According to ML-r2SCAN+rVV10, cubic PuRb₂Cl₆ (space group Fm3̄m) (T = 300 K) has a frequency below which heat is carried (90%) of 115 cm-1.
According to ML-r2SCAN, KPrF4 (space group Pnma) (at 300 K) has a frequency below which heat is carried (90%) of 146 cm-1.
According to ML-r2SCAN, tetragonal Sr₃SiO₅ (tristrontium silicate) (space group P4/ncc) (T = 300 K) has a frequency below which heat is carried (90%) of 278 cm-1.
At the ML-r2SCAN+rVV10 level, tetragonal In₃AgP₂S₂ (space group P4̄m2) (T = 300 K) shows a frequency below which heat is carried (90%) of 126 cm-1.
At the ML-r2SCAN+rVV10 level, cubic Cu₃La₃Sb₄ (space group I4̄3d) (T = 300 K) shows a frequency below which heat is carried (90%) of 112 cm-1.
According to ML-r2SCAN, orthorhombic Sm₂SiO₄Te (space group Pbcm) (T = 300 K) has a frequency below which heat is carried (90%) of 203 cm-1.
At the ML-r2SCAN level, PbSO4 (space group P21/c) (at 300 K) shows a frequency below which heat is carried (90%) of 304 cm-1.
At the ML-r2SCAN level, double perovskite WCaSr₂O₆ (space group P2₁/c) (T = 300 K) shows a frequency below which heat is carried (90%) of 175 cm-1.
According to ML-r2SCAN+rVV10, SrSc2MnS6 (space group Ibam) (at 300 K) has a frequency below which heat is carried (90%) of 189 cm-1.
According to ML-r2SCAN+U, monoclinic V₅Mg₈O₁₆ (space group Cm) (T = 300 K) has a frequency below which heat is carried (90%) of 213 cm-1.
At the ML-r2SCAN level, AgSnTeO6 (space group C2/c) (at 300 K) shows a frequency below which heat is carried (90%) of 158 cm-1.
At the ML-r2SCAN level, monoclinic Nb₂FrGeS₁₀ (space group Pc) (T = 300 K) shows a frequency below which heat is carried (90%) of 166 cm-1.
At the ML-r2SCAN+U level, triclinic VNbYO₆ (space group P1̄) (T = 300 K) shows a frequency below which heat is carried (90%) of 222 cm-1.
At the ML-r2SCAN+rVV10 level, tetragonal CdBr₂ (cadmium bromide) (space group P4/n) (T = 300 K) shows a frequency below which heat is carried (90%) of 70.2 cm-1.
According to ML-r2SCAN, BaSrTa2O7 (space group Immm) (at 300 K) has a frequency below which heat is carried (90%) of 300 cm-1.
According to ML-r2SCAN+rVV10, rhombohedral AlSiAs₃S₃O₆ (space group R3̄) (T = 300 K) has a frequency below which heat is carried (90%) of 133 cm-1.
According to ML-r2SCAN+U, trigonal InEuTeO₆ (space group P3̄1c) (T = 300 K) has a frequency below which heat is carried (90%) of 152 cm-1.
At the ML-r2SCAN level, orthorhombic Zn₃Ti₆CaO₁₃ (space group Fmm2) (T = 300 K) shows a frequency below which heat is carried (90%) of 203 cm-1.
At the ML-r2SCAN+U level, trigonal VSnCaF₆ (space group P3̄1c) (T = 300 K) shows a frequency below which heat is carried (90%) of 223 cm-1.
According to ML-r2SCAN, La2SmAgAu2O6 (space group P1) (at 300 K) has a frequency below which heat is carried (90%) of 142 cm-1.
According to ML-r2SCAN+rVV10, tetragonal BiSr₄AsO (space group I4mm) (T = 300 K) has a frequency below which heat is carried (90%) of 192 cm-1.
According to ML-r2SCAN, tetragonal CdHgMg₂S₄ (space group I4̄2m) (T = 300 K) has a frequency below which heat is carried (90%) of 155 cm-1.
At the ML-r2SCAN level, monoclinic CoKO₂ (space group C2/c) (T = 300 K) shows a frequency below which heat is carried (90%) of 276 cm-1.
At the ML-r2SCAN level, monoclinic Zr₂ScHoO₇ (space group C2) (T = 300 K) shows a frequency below which heat is carried (90%) of 253 cm-1.
At the ML-r2SCAN+rVV10 level, monoclinic BiSbSe₃ (space group P2₁/m) (T = 300 K) shows a frequency below which heat is carried (90%) of 82 cm-1.
According to ML-r2SCAN+rVV10, monoclinic ZrMnO₃ (space group P2₁/m) (T = 300 K) has a frequency below which heat is carried (90%) of 223 cm-1.
According to ML-r2SCAN, monoclinic CoAlGa₂S₆ (space group C2/c) (T = 300 K) has a frequency below which heat is carried (90%) of 121 cm-1.
At the ML-r2SCAN level, orthorhombic Nd₂PrLi₃F₁₂ (space group Fmmm) (T = 300 K) shows a frequency below which heat is carried (90%) of 144 cm-1.
At the ML-r2SCAN+rVV10 level, Sn3GeTe2O2 (space group Pbam) (at 300 K) shows a frequency below which heat is carried (90%) of 120 cm-1.
According to ML-r2SCAN, monoclinic InTlO₃ (space group P2₁/c) (T = 300 K) has a frequency below which heat is carried (90%) of 161 cm-1.
At the ML-r2SCAN level, triclinic Al₂BaGeS₆ (space group P1) (T = 300 K) shows a frequency below which heat is carried (90%) of 211 cm-1.
At the ML-r2SCAN+U level, orthorhombic WFeO₃ (space group Imm2) (T = 300 K) shows a frequency below which heat is carried (90%) of 176 cm-1.